Machine-learning estimates (not first-principles results)

Calculations on the NiSi2(111)–1L InSe interface with ML-r2SCAN+rVV10 yield a unrelaxed work of separation of 0.30 J/m².